Surrogate-model predictions

formula & space group & case & theory & remark & result \\
\hline
HfZrO4 & Pc & nearest-neighbor pair of a S atom occupying an O site and Re at a Hf site, an ordered alloy & ML-HSE06 & shallow levels aren't counted & E(+8/+7) − E_VBM 0.08 eV \\
β-Si3N4 & - & Al occupying one Si site and one Ga atom in place of a host Si atom on neighbouring sites & estimated HSE06 & shallow levels aren't counted & E(0/-1) − E_VBM 0.65 eV \\
diamond cubic Si & - & complex of the Ag-on-Si substitution and the O interstitial at nearest-neighbour separation & ML-predicted HSE06 & shallow levels aren't counted & transition level above valence band (0/-1) 0.79 eV \\
Si2N2O & Cmc21 & Te at a site normally held by N paired with substitutional B on the Si site at nearest-neighbour distance & surrogate HSE06 & shallow levels aren't counted & (+2/+1) level measured from the valence band maximum 0.52 eV \\
HfO2 & Pca21 & Be on Hf's site next to Si on O's site & surrogate HSE06 & shallow levels aren't counted & +2/0 charge-state transition energy above the VBM 3.49 eV \\
alpha-Al2O3 & R-3c & nearest-neighbor pair of a vacancy on the O site and a P_Al substitution & surrogate HSE06 & shallow levels aren't counted & -3/-4 level relative to the VBM 7.3 eV \\
HfSiO4 & I41/amd & Sr at a site normally held by Hf directly beside Mn at a site normally held by Hf & ML-predicted HSE06 & shallow levels aren't counted & -1/-2 thermodynamic level (from VBM) 1.85 eV \\
wurtzite GaN & - & nearest-neighbor pair of a nitrogen vacancy and strontium on the gallium site & ML-estimated HSE06 & shallow levels aren't counted & location of ε(+2/0) above the valence band edge 1.04 eV \\
3C-GaP & - & 1NN complex of As at a site normally held by Ga with the Sr-on-Ga substitution & estimated HSE06 & shallow levels aren't counted & transition level above valence band (+1/0) 1.17 eV \\
3C-SiC & - & Cl_C-Be_i complex & ML-HSE06 & shallow levels aren't counted & transition level above valence band (+2/+1) 1.66 eV \\
zinc-blende GaAs & - & Mo occupying one Ga site directly beside Si occupying one Ga site & estimated HSE06 & shallow levels aren't counted & transition level above valence band (+2/+1) 0.48 eV \\
MgO & Fm-3m & C at an interstitial site adjacent to B on the Mg sublattice & estimated HSE06 & shallow levels aren't counted & position of the +3/+2 level above the VBM 2.42 eV \\
diamond-cubic Ge & Fd-3m & Pt_Ge-Na_i pair & ML-estimated HSE06 & shallow levels aren't counted & (0/-1) level measured from the valence band maximum 0.44 eV \\
anatase TiO2 & I41/amd & fluorine interstitial beside substitutional lutetium on the titanium sublattice & ML-estimated HSE06 & shallow levels aren't counted & +1/0 ionization level above the VBM 0.82 eV \\
rutile GeO2 & - & nearest-neighbor pair of a nitrogen interstitial and manganese substituting for germanium & ML-predicted HSE06 & shallow levels aren't counted & +2/+1 thermodynamic level (from VBM) 1 eV \\
wurtzite AlN & - & silicon in place of one nitrogen atom next to a vacancy on the aluminum site & estimated HSE06 & shallow levels aren't counted & (-1/-2) level measured from the valence band maximum 3.6 eV \\
zinc-blende ZnS & - & B on Zn's site next to interstitial O & ML-HSE06 & shallow levels aren't counted & E(+1/-1) − E_VBM 1.55 eV \\
cubic diamond (C) & - & Pd_C-V_C complex & ML-estimated HSE06 & shallow levels aren't counted & transition level above valence band (-1/-2) 4.02 eV \\
rhombohedral LaAlO3 & - & 1NN complex of an extra Ni atom between lattice sites with P on the Al sublattice & ML-predicted HSE06 & shallow levels aren't counted & location of ε(0/-1) above the valence band edge 5.16 eV \\
2H-MoS2 & - & Cl on S's site next to Sc on Mo's site & ML-HSE06 & shallow levels aren't counted & ε(0/-1) referenced to the valence band edge 0.17 eV \\
wurtzite BeO & P63mc & vacancy of O next to interstitial Fe & surrogate HSE06 & shallow levels aren't counted & position of the +4/+3 level above the VBM 1.85 eV \\
BN & F-43m & P occupying one B site next to substitutional Se on the N site & estimated HSE06 & shallow levels aren't counted & thermodynamic +3/+1 level above the valence band 2.92 eV \\